ML estimates (not calculations):

[an ML model of a dielectric-dependent hybrid with spin–orbit coupling] β-Al₀.₂₅In₀.₅Ga₁.₂₅O₃/β-Al₁.₂₅In₀.₂₅Ga₀.₅O₃ interface on a (010) β-Al₀.₂₅Ga₁.₇₅O₃ substrate (remark: this method failed a lab check): hole barrier from the first layer into the second = 0.30 eV
[ML-PBEsol] Zr₆Ta₆InC₆N₅ [#12]: shear modulus = 149 GPa
[ML-r2SCAN, quasi-harmonic to first order] PaCoC2 [P4/nmm]: mean linear thermal expansion at 300 K by r2SCAN = 7.4 10⁻⁶/K
[ML-PBEsol] Pa-V-Zn compound PaVZn₂ [#166], (101̄4)-oriented surface: surface energy = 1.63 J/m2
[ML-r2SCAN with HSE06 band edges] YB₁₂ in contact with ZnO(0001̄) (remark: this method failed a lab check): electron barrier = -0.05 eV
[ML-r²SCAN] Sr-In-Cu-Pd compound Sr₅InCu₂Pd₂ [#40], (131)-oriented surface: work function = 2.74 eV
[ML-r²SCAN] Nb-W-Re compound Nb₂WRe [#166]: bulk modulus = 262 GPa
[ML-r²SCAN] La₃Al₃O₈(PO₃)₂ [#2]: predicted band gap = 5.24 eV
[ML-r²SCAN] Zr4GaN3 [Pm-3m]: phonon-limited resistivity at 300 K = 36.2 μΩ cm
[ML-r2SCAN+U and HSE06] BaCo₂SiPO₈ [#167]: static dielectric constant = 9.8
[ML-r2SCAN+rVV10 with HSE06 band edges] cubic TiC(100) on an orthorhombic V₂MoO₈(010) substrate (remark: this method failed a lab check): electron barrier = 0.01 eV
[ML-r²SCAN] Co-N-Cu glass (29 at.% N and 13 at.% Cu, balance Co) (remark: a learned potential made the glass): formation energy = 0.22 eV/atom